Estimates for ideal, clean interfaces

- K (111) [Im-3m]/BaO (100) [Fm-3m] interface: ML-predicted r2SCAN+rVV10 (remark: this method failed a lab check: work of separation) work of separation 0.2 J/m²
- Tl2PtCl6 (111) [Fm-3m]/ZrSe2 (0001) [P-3m1] interface: ML-predicted r2SCAN+rVV10 work of separation 0.27 J/m²
- LaNi2 (100) [Fd-3m]/HfW2 (100) [Fd-3m] interface: ML-predicted r2SCAN+rVV10 work of separation 4.53 J/m²
- MoC (10-10) [P-6m2]/Al (110) [Fm-3m] interface: ML-predicted r2SCAN+rVV10 work of separation 3.66 J/m²